Surrogate-model predictions for real and hypothetical materials (not simulated directly):

compound	space group	theory	remark	result
Li6Mg3(BO3)4	P-1, #2	ML-r2SCAN shifted to the HSE06 gap	-	Δn at 589 nm 0.047
Co3Ir	P63/mmc	ML-DFT-r2SCAN	-	Drude plasma energy (maximum over directions) 5.73 eV
Sn3AsSe4	Pmn2_1, #31	ML-DFT-r2SCAN	-	elastic tensor component C13 23 GPa
AlPtRh6Au4	P4/mmm, #123	ML-DFT-r2SCAN	-	LSPR quality factor −ε′/ε″ (λ = 633 nm) 0.68
K3OCl	Pnma, #62	ML-r2SCAN+rVV10	-	estimated direct band gap 1.60 eV
Ti8Mn13Ge7	P4/nmm	ML-DFT-r2SCAN	-	net spin moment 0.212 μB per atom
CrLi3	P4/mmm	ML-DFT-r2SCAN	-	minimum Drude plasma frequency over polarization directions 2.58 eV
MnGeTiO6	P4_2nm, #102	ML-r2SCAN+U	-	conduction-band effective mass along c 1.38 m₀
NpGeB3WO12	C2	ML-r2SCAN+U	-	μ0M 0.128 T
SmRhAl4Ge2	R-3m, #166	ML-DFT-r2SCAN	-	density of states at the Fermi level 0.241 per eV per atom
SrNi2Sc	R-3m, #166	ML-DFT-r2SCAN	-	⟨ε2^inter⟩ (800–2500 nm) 24.5
Ni3Be2	P4/mmm, #123	ML-DFT-r2SCAN	-	estimated band gap with SOC 0.01 eV
HfIn8	P3m1, #156	ML-DFT-r2SCAN	-	reflectivity at 550 nm 77.1 %
Ta4NbRu	C2/m	ML-DFT-r2SCAN	-	ρλ product along the least favorable axis 13.7 ×10⁻¹⁶ Ω m²
Hf3Zr3MnSb2	P-62m	ML-DFT-r2SCAN	-	characteristic Debye temperature Θ 308 K
TaEuO4	I4_1/amd, #141	ML-DFT-r2SCAN	-	ratio of bulk to shear moduli (K/G) 2.75
Ba2BiNbO6	P6_3/mmc, #194	ML-r2SCAN+U	-	maximum phonon gap 74 cm^-1
NaCdAlAs2	Cmc21	ML-r2SCAN+rVV10 shifted to the HSE06 gap	-	refractive index for 589 nm light polarised parallel to the c-axis 3.54
cubic Al(110)/cubic SrO(100) contact	-	ML-r2SCAN+rVV10 with HSE06 band edges	this method failed a lab check	EF − Ev at the interface 3.93 eV
AlInS2	R-3m	ML-DFT-r2SCAN	-	density of states at the Fermi level 0.0479 per eV per atom
Ba3SrIrO6	R-3c	ML-DFT-r2SCAN	-	effective mass of the hole polaron 4.0 m₀
Ba3Au2Al2	Immm, #71	ML-DFT-r2SCAN	-	ρλ product along the best axis 17.4 ×10⁻¹⁶ Ω m²
Na3Ce2NpN6	C2/m	ML-DFT-r2SCAN	-	refractive index (RI) 2.71
Mg2Co3Ni3C2	P6mm, #183	ML-DFT-r2SCAN	-	transport spin polarization 20 %